# Output of a DFT surrogate

With ML-r2SCAN with HSE06 band edges, we obtain for a TaPt₃/BeTe(001) Schottky contact (remark: this method failed a lab check) an n-type Schottky barrier height of 2.09 eV.
With ML-r2SCAN with HSE06 band edges, we obtain for a NbIr/diamond(110) Schottky contact (remark: this method failed a lab check) an n-type Schottky barrier height of 4.31 eV.
Calculations on a Ni₂B/InP(001) Schottky contact with ML-r2SCAN with HSE06 band edges (remark: this method failed a lab check) yield an n-type Schottky barrier height of 0.41 eV.
Calculations on TiIr on Ge(111) with ML-r2SCAN with HSE06 band edges (remark: this method failed a lab check) yield an n-type Schottky barrier height of 0.47 eV.